Values estimated by a neural network for known or invented materials

When Ba6Sr2IrRu3O24 [No. 38] is calculated with ML-DFT-r2SCAN, the intensity reflection coefficient at 650 nm is 27.1 %.
We ran ML-DFT-r2SCAN on Zn2Fe2Cu6SiB3 [No. 225] and found that its intensity reflection coefficient at 650 nm is 59.3 %.
We ran ML-DFT-r2SCAN on LaNi3Si [No. 99] and found that its intensity reflection coefficient at 650 nm is 60.3 %.
We ran ML-DFT-r2SCAN on Ni2AuSi4 [No. 166] and found that its intensity reflection coefficient at 650 nm is 49.4 %.
When Ba2AlSn7 [No. 115] is calculated with ML-DFT-r2SCAN, the intensity reflection coefficient at 650 nm is 60.9 %.
When Zn6Ag5Al [No. 12] is calculated with ML-DFT-r2SCAN, the intensity reflection coefficient at 650 nm is 76.6 %.
We ran ML-DFT-r2SCAN on Sr2ZnIn3Ge4 [No. 123] and found that its intensity reflection coefficient at 650 nm is 56.1 %.
We ran ML-DFT-r2SCAN on V2CuNi [I4/mmm] and found that its intensity reflection coefficient at 650 nm is 56.8 %.